Estimated by a model fitted to DFT

With ML-estimated DFT (r2SCAN), we obtain for interstitial platinum diffusion in diamond-cubic Si (charge state +1) a migration barrier of 0.37 eV.
Calculations on cadmium-vacancy-assisted migration of cadmium-site tungsten in zinc-blende CdTe (charge state +2) with estimated DFT (r2SCAN) yield a migration barrier of 1.77 eV.
With ML-hybrid DFT (HSE06), we obtain for Al migration by the interstitial mechanism in InGaAs2 (space group P-4m2) (ordered zinc-blende, charge +1) a migration barrier of 0.94 eV.
Calculations on hafnium-vacancy-assisted migration of hafnium-site rhenium in polar orthorhombic HfO2 (charge state -1) with ML-estimated hybrid DFT (HSE06) yield a migration barrier of 3.21 eV.
Calculations on interstitial palladium diffusion in wurtzite ZnO (charge state +2) with ML-hybrid DFT (HSE06) yield a migration barrier of 1.07 eV.
Calculations on interstitial titanium diffusion in zinc-blende InP (charge state +1) with ML-predicted hybrid DFT (HSE06) yield a migration barrier of 1.36 eV.
With estimated DFT (r2SCAN), we obtain for I migration by the vacancy mechanism in Ir (space group Fm-3m) (fcc, on Ir's site, paired with a vacancy of Ir) a migration barrier of 2.31 eV.
With ML-DFT (r2SCAN), we obtain for gallium-vacancy-assisted migration of gallium-site rhenium in zinc-blende GaP (charge state +1) a migration barrier of 2.5 eV.
With ML-estimated hybrid DFT (HSE06), we obtain for Cu migration by the interstitial mechanism in Si2N2O (space group Cmc21) (orthorhombic, charge +2) a migration barrier of 0.42 eV.
Calculations on Fe migration by the interstitial mechanism in ZnSe (space group F-43m) (zinc-blende, charge 0) with ML-DFT (r2SCAN) yield a migration barrier of 0.54 eV.
With ML-DFT (r2SCAN), we obtain for Te migration by the interstitial mechanism in SnO (space group P4/nmm) (tetragonal, charge +2) a migration barrier of 0.8 eV.
With estimated hybrid DFT (HSE06), we obtain for Zr migration by the interstitial mechanism in GaN (space group P63mc) (wurtzite, charge 0) a migration barrier of 1.72 eV.
With ML-estimated DFT (r2SCAN), we obtain for scandium-vacancy-assisted migration of scandium-site lanthanum in bixbyite Sc2O3 (charge state -3) a migration barrier of 2.79 eV.
With ML-estimated hybrid DFT (HSE06), we obtain for interstitial carbon diffusion in zircon-type ZrSiO4 (charge state +4) a migration barrier of 1.84 eV.
Calculations on interstitial sulfur diffusion in hexagonal La2O3 (charge state 0) with estimated hybrid DFT (HSE06) yield a migration barrier of 0.99 eV.
With surrogate DFT (r2SCAN), we obtain for Sb migration by the interstitial mechanism in ZrO2 (space group P42/nmc) (tetragonal, charge +3) a migration barrier of 1.87 eV.
With surrogate hybrid DFT (HSE06), we obtain for arsenic-vacancy-assisted migration of arsenic-site selenium in zinc-blende AlAs (charge state -2) a migration barrier of 2.86 eV.
Calculations on interstitial tungsten diffusion in α-quartz GeO2 (charge state +4) with estimated DFT (r2SCAN) yield a migration barrier of 1.4 eV.
With ML-predicted DFT (r2SCAN), we obtain for Te migration by the interstitial mechanism in Ga2O3 (space group C2/m) (β-phase, charge +6) a migration barrier of 2.41 eV.
With estimated DFT (r2SCAN), we obtain for interstitial tungsten diffusion in zinc-blende GaAs (charge state +1) a migration barrier of 1.11 eV.
With surrogate DFT (r2SCAN), we obtain for interstitial zirconium diffusion in α-quartz SiO2 (charge state 0) a migration barrier of 0.76 eV.
With ML-estimated DFT (r2SCAN), we obtain for copper-vacancy-assisted migration of copper-site oxygen in fcc Cu a migration barrier of 0.7 eV.
With estimated DFT (r2SCAN), we obtain for interstitial titanium diffusion in 3C-SiC (charge state +2) a migration barrier of 2.48 eV.
Calculations on interstitial aluminum diffusion in rhombohedral TaLiO3 (charge state +1) with surrogate DFT (r2SCAN) yield a migration barrier of 1.59 eV.
Calculations on interstitial hafnium diffusion in diamond-cubic Ge (charge state +4) with estimated DFT (r2SCAN) yield a migration barrier of 1.48 eV.
With estimated DFT (r2SCAN), we obtain for calcium-vacancy-assisted migration of calcium-site copper in fluorite-type CaF2 (charge state -2) a migration barrier of 1.77 eV.
With ML-predicted hybrid DFT (HSE06), we obtain for interstitial molybdenum diffusion in anatase TiO2 (charge state +6) a migration barrier of 2.33 eV.
Calculations on aluminum-vacancy-assisted migration of aluminum-site nickel in corundum Al2O3 (charge state -3) with surrogate hybrid DFT (HSE06) yield a migration barrier of 2.29 eV.
With ML-DFT (r2SCAN), we obtain for Lu migration by the interstitial mechanism in Y2O3 (space group Ia-3) (bixbyite, charge +3) a migration barrier of 1.95 eV.
Calculations on Cu migration by the vacancy mechanism in GaSb (space group F-43m) (zinc-blende, on Ga's site, paired with a vacancy of Ga, charge -1) with ML-hybrid DFT (HSE06) yield a migration barrier of 1.64 eV.
Calculations on interstitial chromium diffusion in zinc-blende BAs (charge state +1) with ML-predicted DFT (r2SCAN) yield a migration barrier of 1.99 eV.
With ML-predicted DFT (r2SCAN), we obtain for interstitial bismuth diffusion in wurtzite AlN (charge state 0) a migration barrier of 1.17 eV.